Rough figures, taken from calculations and perturbed at random.

Checked the approximate r2SCAN meta-GGA interface segregation energy with respect to a bulk-like site in GaAs for oxygen substituted for arsenic at the interface of Al$_{0.25}$Ga$_{0.75}$As grown on GaAs(001) (1.56×10¹⁴ atoms/cm²) and got -0.6 eV.
For Li as an interstitial at the interface of Si0.75Ge0.25 on Si(001) (1.69×10¹⁴ per cm²) (remark: the alloy is an ordered stand-in), we find the approximate HSE06 hybrid DFT interface segregation energy E$_{seg}$ with respect to bulk Si to be -0.04 eV.
For interstitial fluorine at the interface of germanium grown on (001)-oriented silicon (1.69×10¹⁴ atoms/cm²), the interface segregation energy E$_{seg}$ with respect to bulk Ge expected from approximate r2SCAN meta-GGA is 0.00 eV.
At the approximate r2SCAN meta-GGA level, the interface segregation energy E$_{seg}$ with respect to bulk Ge for the GaAs/Ge(001) heterojunction with Si replacing an interfacial Ge atom (1.55×10¹⁴ atoms/cm²) is about -0.15 eV.
With the approximate HSE06 hybrid DFT functional, the interface segregation energy E$_{seg}$ with respect to bulk Si for Ge on (110) Si with C substitution for either Ge or Si at the interface (1.59×10¹⁴ atoms/cm²) works out to about -0.1 eV.
Within the approximate r2SCAN meta-GGA approximation, the interface segregation energy E$_{seg}$ with respect to bulk Ge for the GaAs/Ge(001) heterojunction with C replacing an interfacial Ge atom (0.78×10¹⁴ atoms/cm²) takes the value about -0.41 eV.
